Machine-learning estimates, not calculations

ML-estimated r2SCAN+rVV10 gives Al$_{2}$O$_{3}$(100) (C2/m) deposited on SrAl$_{4}$O$_{7}$(100) (C2/c) a work of separation of 0.8 J/m².

ML-estimated r2SCAN+rVV10 predicts that Hf$_{3}$Te$_{2}$(001) (I4/mmm) deposited on Cu$_{3}$TaSe$_{4}$(100) (P$\bar{4}$3m) (remark: this method failed a lab check: work of separation) has a work of separation of 0.5 J/m².

ML-estimated r2SCAN+rVV10 gives P4/mmm FePt(100) on Fm-3m LiH(100) (remark: this method failed a lab check: work of separation) a work of separation of 2.3 J/m².

ML-estimated r2SCAN+rVV10 predicts that NiAl(110) (Pm$\bar{3}$m) deposited on BaNbO$_{3}$(110) (Pm$\bar{3}$m) has a work of separation of 1.5 J/m².

ML-estimated r2SCAN+rVV10 gives PtSn$_{2}$(111) (Fm$\bar{3}$m) deposited on Ge(111) (Fd$\bar{3}$m) (remark: this method failed a lab check: work of separation) a work of separation of 1.5 J/m².

ML-estimated r2SCAN+rVV10 gives PdTe$_{2}$(0001) (P$\bar{3}$m1) deposited on MoS$_{2}$(0001) (R3m) (remark: this method failed a lab check: work of separation) a work of separation of 0.3 J/m².

ML-estimated r2SCAN+rVV10 predicts that AlSb(111)B (F$\bar{4}$3m) deposited on PbS(111) (Fm$\bar{3}$m) has a work of separation of 1.2 J/m².

ML-estimated r2SCAN+rVV10 predicts that LaRh(010) (Cmcm) deposited on Ca$_{3}$SnO(110) (Pm$\bar{3}$m) (remark: this method failed a lab check: work of separation) has a work of separation of 0.9 J/m².

ML-estimated r2SCAN+rVV10 predicts that olivine-structured BeAl$_{2}$O$_{4}$(100) with a Hf(0001) overlayer (remark: this method failed a lab check: a work of adhesion's change between two substrates) has a work of separation of 2.2 J/m².

ML-estimated r2SCAN+rVV10 gives YGe$_{3}$(021) (Cmcm) deposited on Zr$_{5}$Te$_{4}$(100) (I4/m) a work of separation of 1.3 J/m².

ML-estimated r2SCAN+rVV10 gives P6/mmm YCu5(0001) on P63/mmc Hf(0001) a work of separation of 3.8 J/m².

ML-estimated r2SCAN+rVV10 predicts that Cmcm TaB(010) on R-3c Ni3C(10-14) has a work of separation of 5.7 J/m².

ML-estimated r2SCAN+rVV10 predicts that TmMg(110) (Pm$\bar{3}$m) deposited on HfO$_{2}$(010) (Pbca) (remark: this method failed a lab check: work of separation) has a work of separation of 2.3 J/m².

ML-estimated r2SCAN+rVV10 predicts that Cr$_{3}$C(010) (Pnma) deposited on YMg(100) (Pm$\bar{3}$m) has a work of separation of 3.4 J/m².

ML-estimated r2SCAN+rVV10 predicts that LaRh$_{2}$(111) (Fd$\bar{3}$m) deposited on PrMg(100) (Pm$\bar{3}$m) has a work of separation of 2.6 J/m².

ML-estimated r2SCAN+rVV10 predicts that Co$_{2}$AlSi$_{2}$(11$\bar{2}$0) (P$\bar{3}$m1) deposited on K(110) (Im$\bar{3}$m) has a work of separation of 1.1 J/m².

ML-estimated r2SCAN+rVV10 gives Pm-3m HoTl(110) on Pm-3m LuPd(110) a work of separation of 2.1 J/m².

ML-estimated r2SCAN+rVV10 gives ZrO$_{2}$(100) (polar orthorhombic hafnia type) with an Ir(111) overlayer (remark: this method failed a lab check: a work of adhesion's change between two substrates) a work of separation of 1.4 J/m².

ML-estimated r2SCAN+rVV10 predicts that YAg(110) (Pm$\bar{3}$m) deposited on Ni$_{3}$Si(110) (Pm$\bar{3}$m) has a work of separation of 4.1 J/m².

ML-estimated r2SCAN+rVV10 predicts that Pm-3m SrHg(100) on R-3 CaSnO3(0001) (remark: this method failed a lab check: work of separation) has a work of separation of 1.4 J/m².

ML-estimated r2SCAN+rVV10 gives CoSi$_{2}$(111) (Fm$\bar{3}$m) deposited on Sr$_{2}$Sn(001) (Pnma) (remark: this method failed a lab check: work of separation) a work of separation of 1.6 J/m².

ML-estimated r2SCAN+rVV10 predicts that MoSi-terminated A15-structured Mo$_{3}$Si(001) with an Au(111) overlayer (remark: this method has passed no lab check, and failed one on pairs that react) has a work of separation of 2.9 J/m².

ML-estimated r2SCAN+rVV10 gives PtSi(101) (Pnma) deposited on LaVO$_{4}$(010) (P2$_{1}$/c) (remark: this method failed a lab check: work of separation) a work of separation of 0.7 J/m².

ML-estimated r2SCAN+rVV10 gives P-3m1 ZrTe2(0001) on Cmcm NiB(111) a work of separation of 0.6 J/m².

ML-estimated r2SCAN+rVV10 predicts that P4/mbm RbAlF4(100) on R-3m LiRhO2(0001) has a work of separation of 0.8 J/m².

ML-estimated r2SCAN+rVV10 predicts that PtCoO$_{2}$(01$\bar{1}$2) (R$\bar{3}$m) deposited on ThGe(100) (Fm$\bar{3}$m) has a work of separation of 2.6 J/m².

ML-estimated r2SCAN+rVV10 predicts that Pmc21 ScAlN2(100) [wurtzite (11-20)] on I4/m Ba2CaWO6(101) has a work of separation of 1.9 J/m².

ML-estimated r2SCAN+rVV10 gives XeF$_{4}$(10$\bar{2}$) (P2$_{1}$/c) deposited on CdS(110) (F$\bar{4}$3m) a work of separation of 0.6 J/m².

ML-estimated r2SCAN+rVV10 predicts that NbAu$_{2}$(11$\bar{2}$0) (P6/mmm) deposited on SnS$_{2}$(0001) (P$\bar{3}$m1) (remark: this method failed a lab check: work of separation) has a work of separation of 1.3 J/m².

ML-estimated r2SCAN+rVV10 gives LaH$_{2}$(110) (Fm$\bar{3}$m) deposited on Zr(0001) (P6$_{3}$/mmc) a work of separation of 1.8 J/m².

ML-estimated r2SCAN+rVV10 predicts that ruthenium diboride-structured OsB$_{2}$(210) with a Ni(001) overlayer (remark: this method has passed no lab check, and failed one on pairs that react) has a work of separation of 3.9 J/m².

ML-estimated r2SCAN+rVV10 gives Ni$_{2}$Si(100) (Pnma) deposited on TiO$_{2}$(101) (I4$_{1}$/amd) (remark: this method failed a lab check: work of separation) a work of separation of 1.2 J/m².